Surrogate-model predictions

InP, Te_P-V_P pair in the +2 charge state, zinc-blende / ML-estimated HSE06 / migration barrier 2.62 eV
ZrO2, vacancy-mediated Ge_Zr (V_Zr partner), q = -4, tetragonal / ML-predicted r2SCAN / long-range migration barrier 2.67 eV
BAs [F-43m], substitutional C on the B sublattice diffusing with a B vacancy in the 0 charge state, zinc-blende / ML-r2SCAN / rate-limiting migration barrier 3.28 eV
cubic BN, mobile interstitial Ru in the 0 charge state / ML-r2SCAN / rate-limiting migration barrier 1.75 eV